Q: What does ML-r2SCAN+rVV10 with HSE06 band edges give for P42/mnm MgF2(100) on Fm-3m SrO(100)?
A: The valence band discontinuity ΔEv (positive if higher in MgF2) is -5.8 eV.

Q: What does ML-r2SCAN+rVV10 with HSE06 band edges give for a film of Ba2ZnN2(001) (I4/mmm) on RuAs2(101) (Pnnm)?
A: The valence band discontinuity ΔEv (positive if higher in Ba2ZnN2) is 0.0 eV.